| Crystal | Symmetry | Method | Mean electron effective mass [m_e] |
|---|---|---|---|
| monoclinic Mg5(BaO3)4(OH)2·4H2O | P21/c, no. 14 | ML-r2SCAN+rVV10 | 1.84 |
| triclinic C13H18ClNO | P-1, no. 2 | ML-r2SCAN+rVV10 | 6.6 |
| monoclinic C22H26CdN4O6 | C2, no. 5 | ML-r2SCAN+rVV10 | 8.6 |
| tetragonal Ba2GdRuO6 | I4/m, no. 87 | ML-r²SCAN | 0.73 |
| triclinic PbCa2CuF8 | P-1, no. 2 | ML-r²SCAN | 27.5 |
| C17H16N2S | P-1 | ML-r2SCAN+rVV10 | 5.8 |
| NaCs2UF8 | I4/mmm | ML-r2SCAN+U | 29 |
| monoclinic Ga3O4F | C2/m, no. 12 | ML-r²SCAN | 0.31 |
| tetragonal HgGaAlSiAs4 | I-4, no. 82 | ML-HSE06 with spin-orbit coupling where it matters, over all directions | 0.091 |
| monoclinic CsNb3O6(TeO3)2 | Cm, no. 8 | ML-r²SCAN | 2.24 |
| hexagonal Mg2Mn3O8 | P63mc, no. 186 | ML-r²SCAN | 1.62 |
| KBe2GaF8 | R-3m | ML-r²SCAN | 0.69 |
| monoclinic Ba3In10GeO20 | C2/m, no. 12 | ML-r²SCAN | 0.28 |
| Ba2LaNbO6 | Fm-3m | ML-r²SCAN | 0.79 |
| trigonal Ba2GaSbS5 | P-3m1, no. 164 | ML-r2SCAN+rVV10 | 0.33 |
| monoclinic Sr3Ca3Mg10O16 | C2/m, no. 12 | ML-r²SCAN | 0.49 |